Calculated results with some random noise added

- bixbyite In2O3, Co in interstitial configuration in the +2 charge state, unpaired electrons: 3: approximate HSE06 diffusion barrier (in all three dimensions) 0.52 eV
- 4H-SiC, B replacing a Si atom: approximate HSE06 0/-1 ionization level above the VBM 0.37 eV
- Hf0.5Zr0.5O2 in hafnia's polar orthorhombic form, with Hf and Zr in alternate (001) planes, W_Hf substitutional defect adjacent to Si on the Hf sublattice: approximate HSE06 binding energy of the 0 complex 0.3 eV
- wurtzite AlN, nearest-neighbor pair of a Hf atom occupying an Al site and C replacing a N atom: approximate HSE06 energy of the 0/-1 transition below the conduction band bottom -0.1 eV
- zinc-blende GaAs [F-43m], Mg on Ga's site next to Si on Ga's site: approximate HSE06 equilibrium binding energy at the conduction band's bottom 0.29 eV
- quartz (SiO2) [P3221], nearest-neighbour pair of Mg occupying one Si site and an empty O lattice site: approximate HSE06 (remark: the host may rearrange around Mg_Si–v_O(+2); a lower state of Mg_Si–v_O(+2) may be missing; Mg_Si–v_O(+2) may not be converged) +2/+1 level relative to the VBM 1.05 eV
- La2O3 [P-3m1], migration of interstitial gold, hexagonal, charge -1: approximate r2SCAN (remark: In r2SCAN a form with the displaced host atom further from the guest, or the host further rearranged, lies up to 0.2 eV below the lowest compact form) energy barrier for diffusion (excluding formation) (within the (0 0 1) plane) 0.94 eV
- θ-Al2O3 [C2/m], empty O lattice site and Si on the Al sublattice on neighbouring sites: approximate HSE06 charge-neutral pair binding energy 0.98 eV
- Si [Fd-3m], Bi migration by the vacancy mechanism, diamond-cubic, on Si's site, paired with a vacancy of Si, charge -1, unpaired electrons: 2: approximate r2SCAN (remark: If the spin changes on the way, to 0 unpaired electrons, the barrier in r2SCAN could be as low as 1.65 eV; If the spin changes on the way, to 0 unpaired electrons, the barrier in HSE06 could be as low as 1.52 eV) long-range migration barrier (in all three dimensions) 2.21 eV
- polar orthorhombic HfO2, nearest-neighbor pair of a Zr atom occupying a Hf site and Sc substituting for Hf: approximate HSE06 (remark: the host may rearrange around Sc_Hf(+1)) stabilization energy of the pair in Sc_Hf(+1) + Zr_Hf(0) → Sc_Hf–Zr_Hf(+1) -0.19 eV
- Si2N2O, Au in interstitial configuration, q = +1, orthorhombic: approximate HSE06 rate-limiting migration barrier (along [0 0 1]) 0.48 eV
- zircon (ZrSiO4), F on O's site next to F on O's site: approximate HSE06 (remark: F_O–F_O(0) has rearranged away from the named sites; the host may rearrange around F_O–F_O(0)) binding energy (positive if they attract) (between neutral defects) 1.71 eV
- monoclinic ZrO2 [P21/c], complex of Hf substituting for Zr and N on the O site: approximate HSE06 (remark: Hf_Zr–N_O(+5) may not be converged) binding energy with the Fermi level at the host's own trapped hole's level 0.27 eV
- SiGe, ordered as zinc blende (the real alloy is random), F atom at an interstitial site: approximate HSE06 (remark: F_i(+1) can rearrange into a lower defect; F_i can rearrange into a lower defect) +1/-1 level relative to the VBM 0.23 eV
- rutile SnO2, O vacancy beside substitutional Ga on the Sn sublattice: approximate HSE06 pair binding energy for a Fermi level at the conduction band's bottom 0.53 eV
- β-Ga2O3, Ge on Ga's site next to Sn on Ga's site: approximate HSE06 (remark: at or just beyond a band edge in HSE06) ε(+2/0) referenced to the valence band edge 4.4 eV
- C [Fd-3m], N_C substitution: approximate HSE06 transition level above valence band (+1/0) 3.27 eV
- α-CaF2, empty F lattice site adjacent to La on the Ca sublattice: approximate HSE06 +1/0 ionization level above the VBM 7.46 eV
- wurtzite ZnO, nearest-neighbor pair of a Li_i interstitial and Ag on the Zn site: approximate HSE06 association energy for Ag_Zn(0) + Li_i(+1) → Ag_Zn–Li_i(+1) -0.01 eV